ML estimates for materials that may not exist

With ML-DFT-r2SCAN, we obtain for a hexagonal Ba3Ni3Te2O12(21-30) slab [P63mc] (from the bulk band edges) a VBM depth below vacuum of 4.90 eV.

With ML-r²SCAN+rVV10, we obtain for a-HfO2–Ta2O5 (98 mol% HfO2, 2 mol% Ta2O5) (remark: a learned potential made the glass) a density (d) of 9.50 g/cm^3.